interface of AlAs with Al$_{0.125}$Ga$_{0.875}$As$_{0.875}$P$_{0.125}$ (substrate: InP(001)); ML-HSE06+SOC (remark: this method failed a lab check); valence band lineup (AlAs measured from Al$_{0.125}$Ga$_{0.875}$As$_{0.875}$P$_{0.125}$) -0.49 eV